Rough figures, taken from calculations and perturbed at random.

The table lists the approximate HSE transition level ε(4+/0) measured from the VBM for the (C_O + v_O) complex in bixbyite indium(III) oxide (remark: the host may rearrange around C_O–v_O(+4)) as about 2.3 eV.
Turning to C on N's site next to P on Si's site in β-Si3N4 (P63/m), the approximate r²SCAN transition level ε(0/2−) measured from the VBM amounts to 4.2 eV.
The approximate PBE0 value of the transition level ε(1+/0) measured from the VBM for the (S_O + S_O) complex in α-quartz silica (P3₂21) is 2.45 eV.
Approximate HSE predicts the transition level ε(0/2−) measured from the VBM for the (Y_La + v_O) complex in A-type lanthana to be about 4.91 eV.
Result for S on P's site next to Si on In's site in zinc-blende InP (F-43m) (remark: at or just beyond a band edge in HSE06), approximate HSE level, transition level ε(1+/0) measured from the VBM: about 1.64 eV.
